Surrogate-model predictions

## baddeleyite-type hafnia, P_Hf-C_O complex
ML-DFT-HSE06 results
pairing energy for C_O (q = -2) + P_Hf (q = +1) ⇌ (C_O–P_Hf) (q = -1) (isolated defects minus complex): 2.57 eV